# Values estimated by a neural network for real and hypothetical materials (not simulated directly)

Compound; Theory; Remark; Result
La0.5Y0.5Al0.5Ga0.5O3/Sr0.5Pb0.5Hf0.25Ti0.75O3, (001) orientation, at the in-plane lattice constant of SrZr0.25Hf0.75O3; an ML model of a dielectric-dependent hybrid + SOC; this method failed a lab check; barrier height for holes going from La0.5Y0.5Al0.5Ga0.5O3 to Sr0.5Pb0.5Hf0.25Ti0.75O3 -0.9 eV
β-AlIn0.25Ga0.75O3/β-Al0.5In0.5GaO3, (−201) orientation, at the in-plane lattice constant of β-Al0.75Ga1.25O3; an ML model of a dielectric-dependent hybrid + SOC; this method failed a lab check; barrier height for holes going from β-AlIn0.25Ga0.75O3 to β-Al0.5In0.5GaO3 -0.5 eV
LaAl0.25Lu0.75O3/KTa0.5Nb0.5O3, (001) orientation, at the in-plane lattice constant of Sr0.5Pb0.5Sn0.5Ti0.5O3; an ML model of a dielectric-dependent hybrid + SOC; this method failed a lab check; barrier height for holes going from LaAl0.25Lu0.75O3 to KTa0.5Nb0.5O3 0.4 eV
β-(Al0.375Ga0.625)2O3/β-(Al0.75In0.25)2O3, (010) orientation, at the in-plane lattice constant of β-AlGaO3; an ML model of a dielectric-dependent hybrid + SOC; this method failed a lab check; barrier height for holes going from β-Al0.75Ga1.25O3 to β-Al1.5In0.5O3 0.2 eV